Surrogate-model predictions

Task: estimate the ML-estimated HSE06 result for interstitial N beside Al replacing a Si atom in 4H-SiC (remark: shallow levels aren't counted).
Answer: +1/0 level, VBM-referenced 0.53 eV

Q: What does estimated HSE give for W replacing Hf complexed with vanadium at an interstitial site in ferroelectric orthorhombic HfO2 (remark: shallow levels aren't counted)?
A: The transition level above valence band (+3/+2) is 2.88 eV.